Q: What does ML-DD-r2SCANH with spin-orbit coupling give for the lithium nickel gallium oxide LiNi6GaO8 (P4/mmm)?
A: The estimated bandgap is 4.27 eV.

Q: What does ML-r2SCAN meta-GGA give for CaCr2O7 (P-1)?
A: The bulk modulus B is 19.4 GPa.

Q: What does ML-r2SCAN+rVV10 give for Ag2SO4(001) deposited on CrO2(110) (remark: this method failed a lab check)?
A: The W_sep is 1.01 J/m^2.

Task: estimate the ML-r2SCAN meta-GGA result for Fe71Ti17P12 metallic glass (remark: a learned potential made the glass).
Answer: formation energy relative to the pure elements -0.14 eV per atom

Task: estimate the ML-r2SCAN meta-GGA result for Al3W on an a-Al2O3 substrate, with 2 O/nm² at the interface (remark: a learned potential made the glass; this method failed a lab check).
Answer: metal gate effective work function 3.81 eV

Q: What does ML-r2SCAN+rVV10 give for WSi2(001) with a Pt3Sn(111) overlayer (remark: this method failed a lab check)?
A: The W_sep is 3.61 J/m^2.

Task: estimate the ML-RPBE result for the (100) surface of DyAsS (Pnma).
Answer: RPBE-calculated adsorption energy E_ads for OH 0.32 eV

Q: What does ML-r2SCAN+rVV10 give for the copper zinc molybdenum oxide Cu2ZnMo2O8 (P21/c)?
A: The heat of formation is -1.64 eV per atom.

Q: What does ML-r2SCAN meta-GGA give for the Pd-Rh-Ga compound PdRhGa2 (Cmcm)?
A: The estimated bandgap is 0.00 eV.

Q: What does an ML model of a dielectric-dependent hybrid with spin–orbit coupling give for the CaZrO3–KTaO3 heterointerface, coherently strained to (001)-oriented BiAlO3 (remark: this method failed a lab check)?
A: The ΔEv (CaZrO3 relative to KTaO3) is 0.00 eV.

Q: What does ML-r2SCAN with HSE06 band edges give for O vacancy in Sr3ZrGe2O9 (P21/c) (remark: further charges may be stable)?
A: The (+/0) thermodynamic transition level above the valence band edge is 2.73 eV.

Q: What does ML-r2SCAN meta-GGA give for the (10-10) surface of lanthanum scandium germanide La5Sc5Ge6 (P63/m)?
A: The E_vac − EF is 3.00 eV.

Q: What does ML-r2SCAN meta-GGA give for the Li3 Rb3 S6 Ta2 Te2 (011) surface (Ibam)?
A: The E_surf is 0.19 J/m^2.

Q: What does ML-r2SCAN+rVV10 with HSE06 band edges give for TiSe2(0001) on Ba2ZnN2(110) (remark: this method failed a lab check)?
A: The n-type SBH is 0.73 eV.

Task: estimate the ML-r2SCAN meta-GGA result for the (101) surface of yttrium platinum germanide Y3Pt4Ge4 (Immm).
Answer: E_vac − EF 3.39 eV

Q: What does ML-r2SCAN with HSE06 band edges give for Zr5Ge3 on InP(001) (remark: this method failed a lab check)?
A: The n-type SBH is 0.39 eV.

Q: What does ML-r2SCAN meta-GGA give for CaHf4ThN6O2 (Cm)?
A: The static dielectric constant ε0 is 33.6.

Task: estimate the ML-r2SCAN+rVV10 result for a-Hf0.81Lu0.19O0.933N0.648 (remark: a learned potential made the glass).
Answer: Young's modulus 155 GPa

Q: What does ML-r2SCAN+rVV10 give for the Sr-Pd-Bi compound SrPdBi2 (P4/nmm)?
A: The free-carrier plasma frequency is 4.77 eV.

Task: estimate the ML-r2SCAN+rVV10 result for the lanthanum aluminum oxide La4Al2O (Fd-3m).
Answer: estimated bandgap 0.00 eV

Q: What does ML-r2SCAN+rVV10 with HSE06 band edges give for the RbLaO2(10-14)/Rb3AuO(110) interface?
A: The ΔEv (RbLaO2 relative to Rb3AuO) is -1.08 eV.

Q: What does ML-r2SCAN+rVV10 give for amorphous Zr65Hf35 oxynitride with 8% N (remark: a learned potential made the glass)?
A: The Young's modulus is 146 GPa.

Q: What does ML-r2SCAN meta-GGA give for amorphous Nb78B13Mo9 (remark: a learned potential made the glass)?
A: The gravimetric density is 8.13 g cm⁻³.

Q: What does ML-HSE06 hybrid DFT give for Sr2InTaO6 (C2/m)?
A: The ion-clamped dielectric constant is 3.89.

Task: estimate the ML-RPBE result for the (115) surface of Fe-Co-Al compound FeCo2Al2 (P4/mmm).
Answer: DFT (RPBE) adsorption energy for H* -0.58 eV

Q: What does ML-r2SCAN meta-GGA give for the (010) surface of Pd2NbGa (C222)?
A: The E_vac − EF is 4.64 eV.

Task: estimate the ML-r2SCAN meta-GGA result for Au2InB2 (I-4m2).
Answer: shear modulus 35.5 GPa

Task: estimate the ML-r2SCAN meta-GGA result for Hf5 Mo1 Pt1 Zn5 Zr2 (P-3m1).
Answer: estimated bandgap 0.00 eV

Task: estimate the ML-r2SCAN meta-GGA result for Be2 Ge1 N4 Si1 (I-4).
Answer: ion-clamped dielectric constant 4.65

Q: What does ML-GW (G0W0@HSE06) give for the bismuth vanadium oxide Bi2VO6 (Pc)?
A: The estimated bandgap is 2.11 eV.

Task: estimate the ML-r2SCAN+rVV10 result for the AuAl2(111)/BiOBr monolayer contact.
Answer: work of adhesion W_adh for rigid separation 0.33 J/m^2

Task: estimate the ML-r2SCAN+rVV10 with HSE06 band edges result for V(110) on SrHCl(001) (remark: this method failed a lab check).
Answer: n-type SBH 1.19 eV